Estimates, from a fitted model

Columns: ML-estimated polycrystalline Young's modulus [GPa]; ML-estimated bulk modulus K [gigapascals]; ML-estimated melting point [K]; ML-estimated atomic volume [Å³ per atom]
As$_3$Bi$_2$Lu$_3$Se$_{15}$: 43.0 38.4 1100 26.0
Ti$_{0.28}$Ta$_{0.69}$V$_{0.0291}$Cr$_{0.0009}$C: 513 315 3500 10.78
Si2Cu (I4/mcm): 136 117 1000 15.17
LaO$_6$Sr$_2$Ta: 156 130 2600 14.90
Cr$_8$V$_3$: 254 206 2000 12.40
MgCd4.2Zn2.8O8: 86 122 1700 13.60
Ta$_{0.1}$V$_{0.9}$C: 464 291 2900 9.47
CeCu2.2Si0.98Ge1.02 (I4/mmm): 154 105 1500 17.03
Ge$_4$LiSi$_2$V$_2$: 203 116 1300 14.89
Ni$_4$Sb$_{7.9}$Sn$_{4.1}$: 104 74 970 22.7
Sc$_2$Zr: 81 65 1700 24.1
BaBiOS: 57 45.1 1300 25.2